the KTa0.75Sb0.25O3/K0.5Na0.5TaO3 heterojunction grown on NdGaO3(001) was studied in an ML model of a dielectric-dependent hybrid with spin–orbit coupling (remark: this method failed a lab check), where its band offset VBM(first layer) − VBM(second layer) equals -0.26 eV.
Within an ML model of a dielectric-dependent hybrid with spin–orbit coupling, the K0.5Ag0.5Ta0.5Nb0.5O3/BiGaO3 heterojunction grown on SrTiO3(001) (remark: this method failed a lab check) is found to have a band offset VBM(first layer) − VBM(second layer) of -0.51 eV.
β-Al0.5In0.5GaO3/β-AlGaO3 on β-AlGaO3(−201) was studied in an ML model of a dielectric-dependent hybrid with spin–orbit coupling (remark: this method failed a lab check), where its band offset VBM(first layer) − VBM(second layer) equals 0.69 eV.
the NaTa0.25Sb0.75O3/BiAlO3 heterojunction grown on LaAl0.5Lu0.5O3(001) was studied in an ML model of a dielectric-dependent hybrid with spin–orbit coupling (remark: this method failed a lab check), where its band offset VBM(first layer) − VBM(second layer) equals -1.05 eV.